Mn4Al3ZnRh4 (space group Pm) by ML-r²SCAN => unscreened plasma frequency 2.8 eV